Estimates, from a fitted model

# ML-estimated elastic stiffness c_13 [gigapascals]; ML-estimated Debye temperature θ_D [K]; ML-estimated volume per atom [Å³]
Ce0.37N0.63MnO3 = 64, 370, 12.06
F$_{2}$ = 2.7, 160, 15.15
GdTlSe$_{2}$ = 29, 180, 29.0
TiTe$_{0.28}$Se$_{1.72}$ = 13, 220, 22.5
Ba$_{3}$CaP$_{1.85}$As$_{0.15}$O$_{9}$ = 55, 410, 14.84
Ca$_{6}$HoZrAsO$_{12}$ = 61, 490, 13.81
MnRh$_{2}$B$_{2}$C = 150, 420, 10.16
Pd$_{0.02}$Zr$_{0.98}$ = 69, 270, 23.1
Al0.96Sc0.04N = 110, 920, 10.58
Mg$_{0.9}$Mn$_{0.1}$O$_{2}$H$_{2}$ = 12, 570, 8.17
tetragonal Ti$_{0.91}$Ce$_{0.09}$O$_{2}$ (space group P4$_{2}$/nmc) = 110, 590, 10.99